Estimates, from a fitted model

For each compound: ML-estimated lattice constant a [Å]; ML-estimated bulk modulus [GPa]; ML-estimated thermal conductivity [W/(m K)]; ML-estimated Young's modulus [GPa]; ML-estimated volume per atom [Å^3]
PS24O3 (No. 160): 13.26, 10, 1.57, 14.8, 25.7
Ge2Ni3 (No. 166): 5.415, 160, 16.1, 170, 12.61
BaAs4 (No. 92): 7.97, 28, 0.99, 41.0, 27.7
Ba0.89Sr0.11SnO3 (No. 221): 4.200, 170, 6.7, 242, 13.86
Sr10Fe2ClF25 (Fd-3m): 8.68, 68, 2.10, 77, 15.23